Machine-learning estimates (not first-principles results).

Within ML-r2SCAN, the AlGaN2 (0001)/Cu interface is found to have an interfacial energy σ of 1.72 J m-2.

the Si (100)/CrSi interface, with segregated W was studied in ML-r2SCAN, where its interfacial energy σ equals 1.47 J m-2.

Ti3AlC2 on GaN(10-10) was studied in ML-r2SCAN, where its interfacial energy σ equals -1.28 J m-2.

the CdSe (0001)/Ti3Ir interface was studied in ML-r2SCAN, where its interfacial energy σ equals -0.40 J m-2.

Within ML-r2SCAN, the CdZnTe2 (001)/Ti2Cu3 interface is found to have an interfacial energy σ of 0.24 J m-2.

Within ML-r2SCAN, the Si (100)/V2AlC interface, with segregated Ba is found to have an interfacial energy σ of 0.78 J m-2.

the AlGaSb2 (001)/Zr2Ag interface was studied in ML-r2SCAN, where its interfacial energy σ equals -0.33 J m-2.

Within ML-r2SCAN, the InP (110)/MgGa2 interface is found to have an interfacial energy σ of 0.34 J m-2.

Within ML-r2SCAN, the InAs (110)/YSi interface is found to have an interfacial energy σ of -0.46 J m-2.

the AlN (0001)/PdCu interface was studied in ML-r2SCAN, where its interfacial energy σ equals 2.01 J m-2.

Within ML-r2SCAN, ScIr on diamond(001) is found to have an interfacial energy σ of 3.45 J m-2.

Within ML-r2SCAN, the CdTe (001)/ZrRuSi interface is found to have an interfacial energy σ of 0.70 J m-2.

the Si (100)/Mg2Y interface, with segregated La was studied in ML-r2SCAN, where its interfacial energy σ equals -0.36 J m-2.

the CdZnTe2 (110)/PtGa2 interface was studied in ML-r2SCAN, where its interfacial energy σ equals 0.77 J m-2.

the CdTe (110)/MoN interface was studied in ML-r2SCAN, where its interfacial energy σ equals -2.03 J m-2.

Within ML-r2SCAN, HfRh on AlGaSb2(001) is found to have an interfacial energy σ of 0.34 J m-2.

the β-Ga2O3 (-201)/VCoSi interface was studied in ML-r2SCAN, where its interfacial energy σ equals 1.00 J m-2.

the 6H-SiC (0001)/Tl interface was studied in ML-r2SCAN, where its interfacial energy σ equals 2.21 J m-2.

Within ML-r2SCAN, the ZnO (0001)/YZn3 interface is found to have an interfacial energy σ of -2.17 J m-2.

the Ge (110)/ScRh3 interface was studied in ML-r2SCAN, where its interfacial energy σ equals -0.46 J m-2.

Within ML-r2SCAN, the AlN (0001)/NiGe interface is found to have an interfacial energy σ of 2.17 J m-2.

the ZnO (000-1)/Ni2Ge interface was studied in ML-r2SCAN, where its interfacial energy σ equals 1.50 J m-2.

the AlGaN2 (0001)/Zr3Si2 interface was studied in ML-r2SCAN, where its interfacial energy σ equals 0.16 J m-2.

the GaSb (100)/RuB2 interface was studied in ML-r2SCAN, where its interfacial energy σ equals 1.30 J m-2.